Surrogate-model predictions

Compound  Space group  System  Functional  Result
GaN  P63mc  vacancy-mediated Cl_N (V_N partner) with charge +3, wurtzite  ML-estimated r2SCAN  migration barrier 3.88 eV
tungstenite (WS2)  P63/mmc  N at a site normally held by S immediately neighbouring Sr occupying one W site  surrogate HSE06  binding energy with pair and constituents neutral 0.88 eV